Estimates, from a fitted model

Columns: ML-estimated microhardness [gigapascals]; ML-estimated elastic modulus [GPa]; ML-estimated thermal conductivity [W m⁻¹ K⁻¹]; ML-estimated highest phonon frequency [cm-1]; ML-estimated mean atomic volume [Å³]
HfNbTiRhZr = 4.72, 110, 9.4, 280, 18.64
Os0.0164Hf0.8036Ta0.1Al1.08 (space group P4/mmm) = 5.6, 194, 17.9, 390, 18.09
La2SiBr2O4 = 4.02, 90, 2.44, 930, 17.94
GeGaZr = 5.2, 173, 14.4, 260, 17.94
Ti2CTe = 5.6, 206, 20.7, 600, 15.09
PrAu2InSn = 2.50, 77, 22.5, 180, 23.0
Fe8.4Ta0.6Ge = 6.4, 191, 12.2, 330, 12.32
CrNiCl = 2.59, 74, 4.76, 320, 15.86
BP0.01As0.99 = 19.6, 284, 682, 730, 13.65
Ta3Si = 13.3, 275, 12.5, 310, 16.65
Pt0.94Rh0.06 = 0.81, 168, 51, 200, 15.01
K4Ga3RuSe8 = 1.87, 29.9, 0.92, 310, 27.8
FeP0.57Bi0.65Sb0.7 = 3.88, 125, 2.61, 390, 19.18
YO6 = 2.75, 40.0, 1.86, 1400, 14.41
Ba2MgGe2 = 2.60, 52, 0.90, 260, 30.6
YHfRu = 4.57, 97, 14.2, 210, 21.6
Ba0.82Pb0.18Er2CoO5 = 7.9, 167, 1.72, 740, 13.53
Ti0.61W0.39Si2 = 12.4, 344, 25.6, 420, 13.81
TbCo12Si2Ge2B4 = 10.9, 260, 7.3, 670, 11.01
Nb2Ge0.11As0.89C = 5.5, 306, 24.7, 620, 14.08
Na2Sn6O13 (space group C2/m) = 7.6, 167, 6.2, 800, 12.40
LaPt3B = 5.2, 172, 28.9, 500, 16.39
RbCeEuS3 = 1.81, 57, 1.45, 270, 29.2
Zn0.98Ag0.02 = 1.01, 105, 101, 180, 15.19